formula, functional, remark, electron barrier [eV]
amorphous Hf0.6Ta0.4O2.2/Si3Ge interface, ML-r2SCAN with hybrid band edges, a learned potential made the glass; this method failed a lab check, 1.28
amorphous P2O5/Si interface, ML-r2SCAN with hybrid band edges, a learned potential made the glass; this method failed a lab check, 3.93
amorphous Zr0.6Ti0.4O2 on InAs, ML-r2SCAN with hybrid band edges, a learned potential made the glass; this method failed a lab check, 2.38
amorphous Zr0.8Ga0.2O1.9/GaN interface, ML-r2SCAN with hybrid band edges, a learned potential made the glass; this method failed a lab check, 1.41
amorphous Ga0.5P0.5O1.71N0.19/GaN interface, ML-r2SCAN with hybrid band edges, a learned potential made the glass; this method failed a lab check, 2.60
amorphous Hf0.6Mg0.4O1.6/InSb interface, ML-r2SCAN with hybrid band edges, a learned potential made the glass; this method failed a lab check, 3.36
amorphous Nb0.8Mg0.2O1.89P0.21/GaN interface, ML-r2SCAN with hybrid band edges, a learned potential made the glass; this method failed a lab check, 0.99
amorphous Al0.8Nd0.2O0.91N0.39/1L MoS2 interface, ML-r2SCAN with hybrid band edges, a learned potential made the glass; this method failed a lab check; 4f levels left out, 2.44
amorphous Al2Zn2O5 on Si, ML-r2SCAN with hybrid band edges, a learned potential made the glass; this method failed a lab check, 0.26
amorphous Ti0.9La0.1O0.43N1.01/4H-SiC interface, ML-r2SCAN with hybrid band edges, a learned potential made the glass; this method failed a lab check, -0.85
amorphous GaScO3/InP interface, ML-r2SCAN with hybrid band edges, a learned potential made the glass; this method failed a lab check, 1.75
amorphous Si0.6Hf0.4O1.71N0.19/GaN interface, ML-r2SCAN with hybrid band edges, a learned potential made the glass; this method failed a lab check, 2.93
amorphous TiN0.52O1.22/InGaSb2 interface, ML-r2SCAN with hybrid band edges, a learned potential made the glass; this method failed a lab check, 1.11
amorphous TaN0.45O1.82/SiGe3 interface, ML-r2SCAN with hybrid band edges, a learned potential made the glass; this method failed a lab check, 0.90
amorphous InPO4 on monolayer MoS2, ML-r2SCAN with hybrid band edges, a learned potential made the glass; this method failed a lab check, 0.61
amorphous Ti0.6Al0.4O1.31N0.33/GaN interface, ML-r2SCAN with hybrid band edges, a learned potential made the glass; this method failed a lab check, 0.67